Cd1 Cu2 F6 [#15] | ML-r2SCAN+U | predicted band gap Eg 3.09 eV
Ca2Al2O5 [P42/nmc] | ML-r2SCAN | formation energy per atom -3.27 eV/atom
Pd(111)/MgWO4(−111) (wolframite structure) | ML-r2SCAN+rVV10 (remark: this method failed a lab check) | ideal work of separation 0.90 J/m²
LaOF(100)/trigonal SiO2(10-10) heterostructure | ML-r2SCAN+rVV10 with HSE06 band edges | Ev(LaOF) - Ev(SiO2) 1.30 eV
Al2 P4 Sr3 [#15], substitutional Se impurity at the P site | ML-HSE06 (remark: further charges may be stable) | trap level Et − Ev (1+/0) 1.96 eV
Ca4 N4 Os1 [#2], (01-1) facet | ML-r2SCAN+rVV10 | ionization potential (IP) 2.54 eV
SrLaInO4 [Pca21], Sn on In's site, in the growth that favours it most | ML-r2SCAN with HSE06 band edges (remark: further charges may be stable) | formation energy with the Fermi level at midgap -0.34 eV
B1 In1 Ir2 Rh1 [#123] | ML-r2SCAN, quasi-harmonic to first order | r²SCAN orientation-averaged coefficient of linear thermal expansion at 300 K 8.3 ppm/K